{"compound": "Ge6 Mn1 Sn1", "space_group": "R3, No. 146", "method": "ML-r²SCAN", "cohesive energy E_c including the spin-orbit interaction [eV atom⁻¹]": 3.4}
{"compound": "Au6 Re1 Y2", "space_group": "C2/m, No. 12", "method": "ML-r²SCAN", "cohesive energy E_c including the spin-orbit interaction [eV atom⁻¹]": 4.6}
{"compound": "Bi4 In1 Nb4", "space_group": "P4_2/nmc, No. 137", "method": "ML-r2SCAN+rVV10", "cohesive energy E_c including the spin-orbit interaction [eV atom⁻¹]": 4.1}
{"compound": "As1 Se3 Si1", "space_group": "P-31m, No. 162", "method": "ML-r2SCAN+rVV10", "cohesive energy E_c including the spin-orbit interaction [eV atom⁻¹]": 3.4}
{"compound": "Ru2 Te1", "space_group": "Pnma, No. 62", "method": "ML-r²SCAN", "cohesive energy E_c including the spin-orbit interaction [eV atom⁻¹]": 4.6}
{"compound": "In1 Mg6 Sb1 Sr2", "space_group": "C2/m, No. 12", "method": "ML-r²SCAN", "cohesive energy E_c including the spin-orbit interaction [eV atom⁻¹]": 2.1}
{"compound": "Mg3 Nb2 Zr3", "space_group": "P6_3/mcm, No. 193", "method": "ML-r²SCAN", "cohesive energy E_c including the spin-orbit interaction [eV atom⁻¹]": 4.2}
{"compound": "Rb1 Te8 Ti5", "space_group": "C2/m, No. 12", "method": "ML-r²SCAN", "cohesive energy E_c including the spin-orbit interaction [eV atom⁻¹]": 3.8}
{"compound": "As1 Ga1 Ni6 Te1", "space_group": "P4mm, No. 99", "method": "ML-r²SCAN", "cohesive energy E_c including the spin-orbit interaction [eV atom⁻¹]": 4.1}
{"compound": "Al2 Ba1 Te4", "space_group": "Cccm, No. 66", "method": "ML-r2SCAN+rVV10", "cohesive energy E_c including the spin-orbit interaction [eV atom⁻¹]": 3.7}
{"compound": "B4 Ca1 Fe1 O12 Sn4", "space_group": "C2/m, No. 12", "method": "ML-r²SCAN", "cohesive energy E_c including the spin-orbit interaction [eV atom⁻¹]": 5.6}
{"compound": "Hf5 Mn1 Zr4", "space_group": "P4/mmm, No. 123", "method": "ML-r²SCAN", "cohesive energy E_c including the spin-orbit interaction [eV atom⁻¹]": 5.6}
{"compound": "YLu2", "space_group": "Fd-3m", "method": "ML-r²SCAN", "cohesive energy E_c including the spin-orbit interaction [eV atom⁻¹]": 4.2}
{"compound": "Bi1 Nb1 Ni8 O15 Sr1 W1", "space_group": "I-4, No. 82", "method": "ML-r²SCAN", "cohesive energy E_c including the spin-orbit interaction [eV atom⁻¹]": 5.1}
{"compound": "Ca2 O6 Rh1 Ta1", "space_group": "I4/m, No. 87", "method": "ML-r²SCAN", "cohesive energy E_c including the spin-orbit interaction [eV atom⁻¹]": 6.1}
{"compound": "Na3V2Sn4O15", "space_group": "P21", "method": "ML-r²SCAN", "cohesive energy E_c including the spin-orbit interaction [eV atom⁻¹]": 4.8}